Estimates from a network trained on simulations for real and hypothetical materials (not first-principles results).

V2CoTl2S7 (space group P-42_1m, no. 113) was studied in ML-r2SCAN+U, with HSE06's ε∞, where its static k value equals 13.2.
Within ML-r2SCAN on a learned potential's paths, vacancy-mediated Ba self-diffusion in Bi2Ba2O5 (space group Pnma, no. 62) (ion charge: 2, path: the easiest) is found to have a barrier height for migration of 1.20 eV.
Within ML-PBEsol, Li2TeO4 (space group Pnnm, no. 58) is found to have a bulk modulus B of 83 GPa.
Within ML-HSE06 + spin-orbit coupling, the GaAs0.1875Sb0.8125–GaSb heterointerface, pseudomorphic on GaAs(001) (remark: this method failed a lab check) is found to have a conduction band step from GaAs0.1875Sb0.8125 to GaSb of 0.00 eV.
Within ML-r2SCAN+rVV10, K4ON10 (11-1) (space group C2, no. 5) is found to have a surface energy σ of 0.26 J/m².
SnCaO2S (space group P4mm, no. 99) was studied in ML-r2SCAN, where its conduction-band effective mass equals 0.251 m_0.
The (11-22) surface of V3C2 (space group P6322) was studied in ML-r2SCAN, where its surface energy σ equals 2.79 J/m².
Within ML-PBEsol, LiGaRh4O8 (space group F-43m) is found to have a formation energy per atom of -1.15 eV atom⁻¹.
Within ML-r2SCAN, glassy Si0.54Al0.41Y0.05Ox (remark: a learned potential made the glass) is found to have a per-atom formation energy of -3.03 eV atom⁻¹.
AgHo2LiS4 (100) (space group P2_12_12_1, no. 19) was studied in ML-RPBE, where its RPBE ΔE_ads(*H) equals 0.96 eV.
The (100) surface of RuTe2 (space group Pa-3) was studied in ML-r2SCAN+rVV10, where its E_vac − E_VBM equals 5.04 eV.
Within an ML model of a dielectric-dependent hybrid + spin-orbit coupling, the AgTaO3–SrZrO3 heterointerface, pseudomorphic on Ba0.5Ca0.5TiO3(001) (remark: this method failed a lab check) is found to have a conduction band step from AgTaO3 to SrZrO3 of 1.63 eV.
Within ML-r2SCAN+rVV10, Sn3Al6Hf2Ce3Te20 (space group P-62m, no. 189) is found to have a formation energy per atom of -0.77 eV atom⁻¹.
Pa2GeO6 (space group P-1, no. 2) was studied in ML-r2SCAN, where its G-modulus equals 50 GPa.
HfZr2Se6 (space group P-3m1) was studied in ML-r2SCAN and r2SCAN+rVV10, where its static k value equals 36.6.
Within ML-r2SCAN, glassy Co–Si–B (48 at.% Co, 17 at.% Si and 35 at.% B) (remark: a learned potential made the glass) is found to have a ρ of 6.84 g/cc.
Within ML-r2SCAN+rVV10, Zn6Co6La (011) (space group Pmmm, no. 47) is found to have a surface energy σ of 1.69 J/m².
Within ML-r2SCAN, the interface between Zr and CdSe(10-10) is found to have an interface energy E_int of -0.98 J/m².
Tl2MgHo2BaTe6 (space group P1, no. 1) was studied in ML-DD-RSH-CAM with spin-orbit coupling (remark: 4f levels left out), where its estimated electronic band gap equals 1.58 eV.
monolayer Bi2Se3/NbN(100) was studied in ML-r2SCAN+rVV10 with HSE06 band edges (remark: this method failed a lab check), where its n-type Schottky barrier equals -0.86 eV.
Ho2Au3Si5 (space group Ibam) was studied in ML-r2SCAN, where its Drude plasma energy ħΩ_p equals 3.45 eV.
Within ML-r2SCAN+rVV10, Bi8Te5Se5SO (012) (space group P1, no. 1) is found to have a surface energy σ of 0.38 J/m².
Within ML-r2SCAN, BiAgCl4 (10-1) (space group C2/c, no. 15) is found to have a r²SCAN ΔE_ads(O) of 2.56 eV.
the interface between Pd3B and InGaAs2(001) was studied in ML-r2SCAN, where its interface energy E_int equals 0.46 J/m².
Mo2Nb3TaS4O28 (space group P-1, no. 2) was studied in ML-r2SCAN, where its formation energy per atom equals -2.07 eV atom⁻¹.
Zn at an interstitial site (Zn_i) in RhSc3O6 (space group R-3, no. 148) was studied in an ML model of the study of a defect (r2SCAN, against HSE06's band edges, with one trapped carrier's self-interaction removed) (remark: further charges may be stable), where its defect formation energy at mid-gap under the most favorable growth conditions equals 3.70 eV.
4H-SiC covered by a-Si0.9Hf0.1O1.71N0.19 was studied in ML-r2SCAN with hybrid band edges (remark: a learned potential made the glass; this method failed a lab check), where its conduction-band offset ΔE_c (Si0.9Hf0.1O1.71N0.19 minus 4H-SiC) equals 2.66 eV.
Ca2VRhO6 (space group C2/m) was studied in ML-r2SCAN+U, where its hole effective mass m_p* equals 2.60 m_0.
PaGaBaO5 (space group C2/c, no. 15) was studied in ML-r2SCAN, where its κ_L (avg., isotopically pure, 300 K, r2SCAN-BTE) equals 3.3 W/m-K.
TaSnTe2 (space group P-6m2, no. 187) was studied in ML-r2SCAN+rVV10, where its formation energy per atom equals -0.24 eV atom⁻¹.
Within ML-r2SCAN, the interface between RuSb and 6H-SiC(0001) is found to have an interface energy E_int of 1.34 J/m².
Within ML-r2SCAN, Pb3La6N2 (space group I-4m2, no. 119) is found to have a Drude plasma energy ħΩ_p of 0.66 eV.